Note: every value here is a machine-learned estimate of the named method's result; none was calculated or measured. Some random noise has been added.

The short answer is that the ML-r²SCAN+rVV10 relaxed work of separation for Os (0001) deposited over sulfur at a dose of 1.1e15 cm^-2 on MoN (0001) (δ-MoN structure) (remark: this method has passed no lab check, and failed one on pairs that react) is about 1.01 J/m².
Next is Ru (0001) on Ni2B (101) (CuAl2 structure) with sulfur at 7.9 atoms per nm² between them (remark: this method has passed no lab check, and failed one on pairs that react), where ML-r²SCAN+rVV10 puts the relaxed film-substrate work of separation at 1.53 J/m².
Evaluating the work of separation (relaxed separated slabs minus the joined interface, per unit area, with the impurity on its preferred side) for Ag (111)/W-terminated WC (0001) (tungsten carbide structure) with boron at 3.9 atoms per nm² between film and substrate (remark: not checked against measurements) with ML-r2SCAN gives 2.6 J/m².
Next is Nb (110)/MoO2 (010) (tugarinovite structure) with 1.2e15 chlorine atoms per square centimetre between film and substrate (remark: this method has passed no lab check, and failed one on pairs that react), where ML-r²SCAN+rVV10 puts the relaxed work of separation (cost per unit area of detaching the film, with the impurity on the more favourable face) at 0.69 J/m².
Our ML-r2SCAN estimate of the film-substrate work of separation (including relaxation, with the impurity remaining on the surface where it is more stable) for the Rh (111)/IrO2 (101) (rutile structure) interface after the addition of 8.2 atoms/nm² of hydrogen (remark: not checked against measurements) is 1.54 J/m².
As for Au (001)/IrO2 (110) (rutile structure) with oxygen at an areal density of 2.5 nm^-2 between film and substrate (remark: not checked against measurements), the interfacial work of separation (both surfaces relaxed, impurity retained by the one that binds it more strongly) with ML-r2SCAN comes out at about 1.0 J/m².
Q: What is the ML-r²SCAN+rVV10 interfacial work of separation (both surfaces relaxed, impurity retained by the one that binds it more strongly) for YOF (0001) (rhombohedral oxyfluoride structure) covered first with an amount of fluorine equivalent to 3/4 ML and then with Pt (111) (remark: this method failed a lab check: a work of adhesion's change between two substrates)? A: 0.9 J/m².
As for an overlayer of Cu (111) on B-terminated ZrB2 (0001) (aluminium diboride structure) with 6.6 titanium atoms per square nanometre at the buried interface (remark: not checked against measurements), the relaxed work of separation with ML-r2SCAN comes out at 3.17 J/m².
With exchange and correlation described by ML-r2SCAN, the relaxed work of separation (impurity left on the energetically preferred surface) for CeO2 (111) (fluorite structure) covered first with chromium at 11.8 atoms per nm² and then with Co (0001) (remark: not checked against measurements) is about 3.1 J/m².
The ML-r²SCAN+rVV10 prediction for the relaxed separation work of In (101) on TiSi (210) (FeB structure) with 7.6 atoms/nm² of sulfur trapped beneath the film (remark: this method has passed no lab check, and failed one on pairs that react) is 0.6 J/m².
This section concerns the Os (0001)/PdCoO2 (01-12) (delafossite structure) boundary decorated with an amount of boron equivalent to 0.75 ML (remark: not checked against measurements), whose relaxed work of separation (impurity left on the energetically preferred surface) in ML-r2SCAN is 2.6 J/m².
For Ru (0001) on SiO2 (101) (α-cristobalite structure) with 1.3e15 atoms/cm² of chlorine trapped beneath the film (remark: not checked against measurements), the relaxed work of adhesion at the ML-r2SCAN level of theory is about 0.05 J/m².
ML-r²SCAN+rVV10 | the CuAu (101)/Zr-terminated ZrB2 (0001) (aluminium diboride structure) boundary decorated with nitrogen impurities at 9.0e14 cm⁻² (remark: this method has passed no lab check, and failed one on pairs that react) | separation energy per unit area (after relaxation, impurity kept on the side that minimizes the energy) | 1.6 J/m²
For a system consisting of Pt (111) on YOF (0001) (rhombohedral oxyfluoride structure) with sulfur at a coverage of 0.62 ML trapped beneath the film (remark: this method failed a lab check: a work of adhesion's change between two substrates), the ML-r²SCAN+rVV10 relaxed work of separation (cost per unit area of detaching the film, with the impurity on the more favourable face) is 0.4 J/m².
We consider Pb (001) on Pd2Si (10-11) (Fe2P structure) with sulfur at a dose of 8.2e14 cm^-2 trapped beneath the film (remark: not checked against measurements), for which the ML-r2SCAN film-substrate work of separation (including relaxation, with the impurity remaining on the surface where it is more stable) is 0.7 J/m².
The entry for an overlayer of Au (111) on SiC (110) (zinc blende structure) with chlorine at a dose of 5.3e14 cm^-2 at the buried interface (remark: not checked against measurements) records the ML-r2SCAN interfacial work of separation as about 0.1 J/m².
Q: What is the ML-r2SCAN relaxed interfacial work of separation for a film of Cd (0001) on HfO2 (001) (tetragonal zirconia structure) with boron impurities at 5.6e14 cm⁻² at the interface (remark: not checked against measurements)? A: 0.4 J/m².
With ML-r²SCAN+rVV10, the relaxed work of separation (cost per unit area of detaching the film, with the impurity on the more favourable face) for In (101) on HfN (001) (rock salt structure) with 0.42 ML of manganese trapped beneath the film (remark: this method has passed no lab check, and failed one on pairs that react) is 2.8 J/m².
